Predictions of a model fitted to DFT (not first-principles results)

Q: What does ML-r2SCAN give for Rb2CaO2 (No. 15)?
A: The bulk modulus B_0 is 32.4 GPa.

Q: What does ML-r²SCAN+rVV10 give for Ag4SnTe16Au8Se3 (P4/mmm)?
A: The bulk modulus B_0 is 60 GPa.

Q: What does ML-r2SCAN give for Ti9Ni7Os3Ru6 (No. 12)?
A: The bulk modulus B_0 is 235 GPa.

Q: What does ML-r2SCAN give for Sc4CS3 (No. 65)?
A: The bulk modulus B_0 is 114 GPa.

Q: What does ML-r²SCAN+rVV10 give for AlSi2Bi (No. 1)?
A: The bulk modulus B_0 is 62 GPa.

Task: estimate the ML-r2SCAN result for Sc5Ta2B13 (No. 63).
Answer: bulk modulus B_0 217 GPa

Q: What does ML-r2SCAN give for N4NiGa5 (No. 83)?
A: The bulk modulus B_0 is 159 GPa.

Q: What does ML-r2SCAN give for Zr3Al7Zn15CoRh21 (No. 1)?
A: The bulk modulus B_0 is 185 GPa.

Task: estimate the ML-r²SCAN+rVV10 result for Ba2Ra2Bi2I (No. 107).
Answer: bulk modulus B_0 22.1 GPa

Q: What does ML-r2SCAN give for ZrOsB3 (Cmcm)?
A: The bulk modulus B_0 is 287 GPa.

Task: estimate the ML-r2SCAN result for Mg2PdPt (No. 139).
Answer: bulk modulus B_0 121 GPa

Task: estimate the ML-r2SCAN result for TiCrC (No. 164).
Answer: bulk modulus B_0 174 GPa